Estimates from a network trained on simulations for materials that may not exist (not first-principles results).

[ML-r²SCAN] ZrGe2O6(111) surface (C2/c): surface formation energy = 0.97 J m⁻²
[ML-r²SCAN] LuRuBHf (Pmc2_1): rigidity modulus = 67 GPa
[ML-r²SCAN] Ti5HgB8(110) surface (Pmmm): surface formation energy = 2.57 J m⁻²
[ML-r²SCAN] Ba3AuAlSi2 (P4/mmm): rigidity modulus = 19.6 GPa
[ML-r²SCAN] La17GdO24I6 (P2/m) (remark: without LO-TO splitting): maximum zone-center phonon frequency (no LO-TO splitting) = 572 1/cm
[ML-HSE] Ni6Te5O (C2/m): estimated VBM–CBM gap = 0.00 eV
[ML-r2SCAN+rVV10] Ge3TeS2(11-20) surface (P3m1), from the bulk band edges: ionisation energy = 4.77 eV
[ML-HSE] Ac3SnC (Pm-3m): estimated VBM–CBM gap = 0.00 eV
[ML-r2SCAN+rVV10] CaZnAsCl (R-3m): formation energy = -1.55 eV atom⁻¹
[ML-HSE] CaSn2Br6 (R-3m): estimated VBM–CBM gap = 2.92 eV
[ML-r2SCAN+rVV10] 1L-PtSe2/Nb2CS2: unrelaxed work of separation W_sep = 0.31 J m⁻²
[ML-r2SCAN with hybrid band edges] amorphous Nb0.8Mg0.2O1.89N0.21 on a GaN substrate (remark: a learned potential made the glass; this method failed a lab check): conduction-band edge of Nb0.8Mg0.2O1.89N0.21 above that of GaN = 0.72 eV